Predictions of a model fitted to DFT for possibly hypothetical materials (not first-principles results).

Crystal  Space group  Case  Functional  Remark  Result
SnPtHf  #216  -  ML-r2SCAN+rVV10  -  bulk elastic modulus 158 GPa
Co(0001)–LaInO3(010) interface  -  -  ML-r2SCAN+rVV10 with HSE06 band edges  -  electron Schottky barrier 1.8 eV
non-crystalline Al15.2Zr11.8Ta7.6O65.4  -  -  ML-r2SCAN+rVV10  a learned potential made the glass  Young's modulus 132 GPa
Ni12Cu13GaMg6  #51  -  ML-DFT-r2SCAN  -  free-carrier plasma frequency 4.1 eV
KBFeC6N6  #163  -  ML-DFT-r2SCAN  -  ε_inf 2.6
MoW on an a-Al2O3 substrate  -  -  ML-DFT-r2SCAN  a learned potential made the glass; this method failed a lab check  EWF 4.0 eV
Ir  #225  isolated Pt solute atom  ML-DFT-r2SCAN  -  solution enthalpy referenced to the pure solute element 0.3 eV
Lu8CoGd7O16  #166  -  ML-DFT-r2SCAN  -  estimated band gap 0.0 eV